TaW/amorphous ZrO2 interface, with 2 O/nm² at the interface by ML-r²SCAN (remark: a learned potential made the glass; this method failed a lab check) -> effective work function 4.0 eV
TiAg/amorphous ZrO2 interface by ML-r²SCAN (remark: a learned potential made the glass; this method failed a lab check) -> effective work function 3.8 eV
AlY/amorphous Al2O3 interface by ML-r²SCAN (remark: a learned potential made the glass; this method failed a lab check) -> effective work function 3.4 eV
Hf3Sn/amorphous HfSiO4 interface by ML-r²SCAN (remark: a learned potential made the glass; this method failed a lab check) -> effective work function 4.0 eV
crystalline HfC/amorphous SiO2 interface by ML-r²SCAN (remark: a learned potential made the glass; this method failed a lab check) -> effective work function 4.3 eV
Ta3W/amorphous HfO2 interface, with 7 O/nm² at the interface by ML-r²SCAN (remark: a learned potential made the glass; this method failed a lab check) -> effective work function 4.0 eV
crystalline MoHfN2/amorphous Al2O3 interface by ML-r²SCAN (remark: a learned potential made the glass; this method failed a lab check) -> effective work function 3.3 eV
MgZr/amorphous ZrO2 interface by ML-r²SCAN (remark: a learned potential made the glass; this method failed a lab check) -> effective work function 3.6 eV
FeZr/amorphous ZrO2 interface by ML-r²SCAN (remark: a learned potential made the glass; this method failed a lab check) -> effective work function 3.7 eV
Cd3Pb on amorphous ZrO2 by ML-r²SCAN (remark: a learned potential made the glass; this method failed a lab check) -> effective work function 4.0 eV
largely disordered Al3Lu/amorphous HfSiO4 interface by ML-r²SCAN (remark: a learned potential made the glass; this method failed a lab check) -> effective work function 3.8 eV
Ag3Pt/amorphous Al2O3 interface, with 4.5 O/nm² at the interface by ML-r²SCAN (remark: a learned potential made the glass; this method failed a lab check) -> effective work function 6.0 eV
crystalline HfAlN2/amorphous Al2O3 interface, with 7 O/nm² at the interface by ML-r²SCAN (remark: a learned potential made the glass; this method failed a lab check) -> effective work function 4.7 eV
Au3Ti/amorphous ZrO2 interface, with 7 O/nm² at the interface by ML-r²SCAN (remark: a learned potential made the glass; this method failed a lab check) -> effective work function 4.8 eV
Sn3Tc/amorphous SiO2 interface by ML-r²SCAN (remark: a learned potential made the glass; this method failed a lab check) -> effective work function 4.2 eV
InTa/amorphous HfO2 interface by ML-r²SCAN (remark: a learned potential made the glass; this method failed a lab check) -> effective work function 4.0 eV
Ru3Bi on amorphous ZrO2 by ML-r²SCAN (remark: a learned potential made the glass; this method failed a lab check) -> effective work function 4.4 eV
IrRu on amorphous Al2O3 by ML-r²SCAN (remark: a learned potential made the glass; this method failed a lab check) -> effective work function 4.7 eV
Mo3Pt/amorphous SiO2 interface by ML-r²SCAN (remark: a learned potential made the glass; this method failed a lab check) -> effective work function 4.3 eV
largely disordered Cr3La/amorphous HfO2 interface, with 4.5 O/nm² at the interface by ML-r²SCAN (remark: a learned potential made the glass; this method failed a lab check) -> effective work function 3.5 eV
W3Pb/amorphous ZrO2 interface by ML-r²SCAN (remark: a learned potential made the glass; this method failed a lab check) -> effective work function 4.3 eV
WRu/amorphous HfO2 interface, with 4.5 O/nm² at the interface by ML-r²SCAN (remark: a learned potential made the glass; this method failed a lab check) -> effective work function 4.6 eV
Al3Sb/amorphous HfSiO4 interface by ML-r²SCAN (remark: a learned potential made the glass; this method failed a lab check) -> effective work function 4.0 eV
MgMo/amorphous Al2O3 interface, with 4.5 O/nm² at the interface by ML-r²SCAN (remark: a learned potential made the glass; this method failed a lab check) -> effective work function 3.5 eV
crystalline TaW/amorphous Al2O3 interface by ML-r²SCAN (remark: a learned potential made the glass; this method failed a lab check) -> effective work function 4.2 eV
largely disordered Zr3Rh/amorphous ZrO2 interface, with 4.5 O/nm² at the interface by ML-r²SCAN (remark: a learned potential made the glass; this method failed a lab check) -> effective work function 3.6 eV
crystalline Hf3TiN4/amorphous HfO2 interface, with 7 O/nm² at the interface by ML-r²SCAN (remark: a learned potential made the glass; this method failed a lab check) -> effective work function 4.5 eV
largely disordered ZnZr/amorphous ZrO2 interface, with 4.5 O/nm² at the interface by ML-r²SCAN (remark: a learned potential made the glass; this method failed a lab check) -> effective work function 3.6 eV
crystalline Ba3W/amorphous Al2O3 interface by ML-r²SCAN (remark: a learned potential made the glass; this method failed a lab check) -> effective work function 3.2 eV
largely disordered W3Hf/amorphous HfO2 interface by ML-r²SCAN (remark: a learned potential made the glass; this method failed a lab check) -> effective work function 3.7 eV
Zr3Zn/amorphous HfO2 interface by ML-r²SCAN (remark: a learned potential made the glass; this method failed a lab check) -> effective work function 3.5 eV
Ir3Si/amorphous Al2O3 interface, with 2 O/nm² at the interface by ML-r²SCAN (remark: a learned potential made the glass; this method failed a lab check) -> effective work function 5.2 eV